| Compound | Symmetry | Theory | Poisson coefficient |
|---|---|---|---|
| AlSn2Se4 | Pbam | ML-DFT (r2SCAN) | 0.30 |
| Te2LaAu3 | Cmmm | ML-DFT (r2SCAN) | 0.37 |
| Sn3As2S6 | P-3 | ML-r2SCAN+rVV10 | 0.35 |
| Tb8SAs3Te4 | R-3m | ML-DFT (r2SCAN) | 0.24 |
| BaYMg4 | P6/mmm | ML-DFT (r2SCAN) | 0.26 |
| Y3RhAl3Ga2 | P-62m | ML-DFT (r2SCAN) | 0.21 |
| ScCrP2 | R-3m | ML-DFT (r2SCAN) | 0.21 |
| Fr3TaO4 | I4/mmm | ML-DFT (r2SCAN) | 0.36 |
| Hf4Ga3Ti | Pmm2 | ML-DFT (r2SCAN) | 0.26 |
| La6TbGa2SnPIr | Cm | ML-DFT (r2SCAN) | 0.31 |
| RbP | I41/acd | ML-DFT (r2SCAN) | 0.29 |
| ScGe2Al4Si | P4/nmm | ML-DFT (r2SCAN) | 0.28 |
| CaRh4Si3 | P4/mmm | ML-DFT (r2SCAN) | 0.28 |
| Tm4Ga16Fe3Ni | Cmcm | ML-DFT (r2SCAN) | 0.24 |
| Ga2Si5 | I4/m | ML-r2SCAN+rVV10 | 0.26 |
| Mg5AlIn8Pt | Cm | ML-DFT (r2SCAN) | 0.38 |
| Ni4AlZn5 | P4/mmm | ML-DFT (r2SCAN) | 0.34 |
| MgO2Co3 | P4/mmm | ML-DFT (r2SCAN) | 0.30 |
| MgBaO2 | I-42d | ML-DFT (r2SCAN) | 0.30 |
| Sc4Na | Pm-3m | ML-DFT (r2SCAN) | 0.27 |
| Hf3Ni7 | P-1 | ML-DFT (r2SCAN) | 0.37 |
| Sr24LiIn6IrAu3 | C2/m | ML-DFT (r2SCAN) | 0.27 |
| FeSn5 | R3 | ML-DFT (r2SCAN) | 0.32 |
| Cs3Ba3Y18LuO33 | P21/m | ML-DFT (r2SCAN) | 0.29 |